Compound	Method	Remark	Static relative permittivity εr
non-crystalline silicon aluminum oxynitride (Al/(Si+Al) = 0.35, N/(N+O) = 0.17)	ML-r²SCAN	a learned potential made the glass	5.9
non-crystalline Zn0.86Al0.14O1.07	ML-r²SCAN	a learned potential made the glass	11
amorphous Ti11Bi23Se66	ML-r²SCAN	a learned potential made the glass	25
non-crystalline Ti0.62Nb0.25Zr0.07Ga0.06O2.1	ML-r²SCAN	a learned potential made the glass	27
non-crystalline Nb0.55Ti0.45O2.27	ML-r²SCAN	a learned potential made the glass	28
non-crystalline silicon zirconium oxynitride (Zr/(Si+Zr) = 0.29, N/(N+O) = 0.4)	ML-r²SCAN	a learned potential made the glass	10
non-crystalline hafnium barium aluminum oxynitride (Ba/(Hf+Ba+Al) = 0.18, Al/(Hf+Ba+Al) = 0.1, N/(N+O) = 0.15)	ML-r²SCAN	a learned potential made the glass	17
non-crystalline Al0.52Na0.28Zr0.11Si0.09O1.32	ML-r²SCAN	a learned potential made the glass	8
non-crystalline Zr0.87Te0.13Ox	ML-r²SCAN	a learned potential made the glass	23
non-crystalline Ti0.8Te0.2Ox	ML-r²SCAN	a learned potential made the glass	28
amorphous Ge51Ta49 oxide	ML-r²SCAN	a learned potential made the glass	11
non-crystalline silicon calcium aluminum boron oxynitride (Ca/(Si+Ca+Al+B) = 0.26, Al/(Si+Ca+Al+B) = 0.17, B/(Si+Ca+Al+B) = 0.13, N/(N+O) = 0.1)	ML-r²SCAN	a learned potential made the glass	7.3
non-crystalline yttrium aluminum calcium zirconium oxynitride (Al/(Y+Al+Ca+Zr) = 0.28, Ca/(Y+Al+Ca+Zr) = 0.22, Zr/(Y+Al+Ca+Zr) = 0.19, N/(N+O) = 0.39)	ML-r²SCAN	a learned potential made the glass	17
amorphous Co63Zr25Zn12 oxide	ML-r²SCAN	a learned potential made the glass	17
non-crystalline La0.83Nb0.17O1.67	ML-r²SCAN	a learned potential made the glass	26
amorphous Nb83Ti17 oxide	ML-r²SCAN	a learned potential made the glass	26
non-crystalline Zr0.51Si0.3Sr0.12Ba0.07O1.81	ML-r²SCAN	a learned potential made the glass	14
non-crystalline In0.72Hf0.24Sn0.04O1.64	ML-r²SCAN	a learned potential made the glass	17
non-crystalline Ti0.8Hf0.2Ox	ML-r²SCAN	a learned potential made the glass	28
non-crystalline Ta0.59Ti0.33Hf0.08O2.29	ML-r²SCAN	a learned potential made the glass	22
non-crystalline Al0.44Ta0.31Zr0.25O1.94	ML-r²SCAN	a learned potential made the glass	15
non-crystalline silicon boron oxynitride (B/(Si+B) = 0.41, N/(N+O) = 0.38)	ML-r²SCAN	a learned potential made the glass	4.8
non-crystalline Nb0.82Ta0.18Ox	ML-r²SCAN	a learned potential made the glass	24
non-crystalline Ga0.78W0.12Sn0.1O1.73	ML-r²SCAN	a learned potential made the glass	11
non-crystalline Hf0.44Y0.26Al0.18Si0.12O1.78	ML-r²SCAN	a learned potential made the glass	15
non-crystalline Hf0.69Ti0.31O2	ML-r²SCAN	a learned potential made the glass	22
non-crystalline Hf0.61Mg0.23W0.16O1.93	ML-r²SCAN	a learned potential made the glass	16
amorphous La57Fe22Ge13B8 oxide	ML-r²SCAN	a learned potential made the glass	19
amorphous Ca70Ta30 oxide	ML-r²SCAN	a learned potential made the glass	15
amorphous Pb11Se84S5	ML-r²SCAN	a learned potential made the glass	13
non-crystalline Sn0.66Ga0.2W0.14O2.04	ML-r²SCAN	a learned potential made the glass	14
amorphous Ge63Zn32Ga5 oxide	ML-r²SCAN	a learned potential made the glass	9